Learned estimates of DFT results for materials that may not exist.

Cd₃InAsSe₃ (P3m1, No. 156)
functional: ML-HSE06
estimated bandgap: 0.97 eV

BaLa₂SiS₆ (P1, No. 1)
functional: ML-DD-r²SCANH with spin-orbit coupling
estimated bandgap: 3.66 eV